Estimated by a model fitted to DFT

Q: What does ML-predicted r2SCAN+rVV10 give for half-Heusler LiZnN(110) deposited on orthorhombic Si2N2O(110)?
A: The work of separation is 2.46 J/m².